Estimated by a model fitted to DFT

{"formula": "crystalline InGaZnO4, with Ga and Zn ordered in rows", "case": "substitutional lanthanum on the indium sublattice paired with strontium substituting for gallium", "xc": "ML-HSE06", "remark": "shallow levels aren't counted", "thermodynamic +1/0 level above the valence band [eV]": 0.49}
{"formula": "α-Al2O3", "case": "Hf on Al's site next to P on O's site", "xc": "ML-estimated HSE06", "remark": "shallow levels aren't counted", "ε(-1/-2) − E_V [eV]": 7.51}